A fitted model's guesses for possibly hypothetical materials.

According to ML-r2SCAN, PbAl₂S₄ (space group I422, no. 97) has an electronic permittivity of 6.24. According to ML-HSE06, NdGaH₆ (space group R3̄m, no. 166) has an electronic permittivity of 5.76. At the ML-HSE06 level, Y₂Ge₂O₇ (space group C2/m, no. 12) shows an electronic permittivity of 3.13. According to ML-r2SCAN, BaNb₂O₆ (space group R3m, no. 160) has an electronic permittivity of 5.02. At the ML-HSE06 level, HfSb(PO₄)₃ (space group R3c, no. 161) shows an electronic permittivity of 2.64. At the ML-r2SCAN level, Cs2AgGdCl6 (space group Fm-3m) shows an electronic permittivity by r2SCAN of 3.07. At the ML-HSE06 level, BiTeBr (space group P6₃mc, no. 186) shows an electronic permittivity of 8.8. At the ML-r2SCAN and r2SCAN+rVV10 level, Hg₂CdZn₂Be₃Te₈ (space group P4̄, no. 81) shows an electronic permittivity of 8.4. At the ML-r2SCAN level, YCuW₂O₈ (space group P1̄, no. 2) shows an electronic permittivity by r2SCAN of 5.12. At the ML-r2SCAN and r2SCAN+rVV10 level, Sr8ThZrO12 (space group P21) shows an electronic permittivity of 3.58. According to ML-r2SCAN, BaSrCu₂S₃ (space group Pmmm, no. 47) has an electronic permittivity by r2SCAN of 6.43. According to ML-r2SCAN, RbTlGa2S3 (space group C2/m) has an electronic permittivity by r2SCAN of 5.72.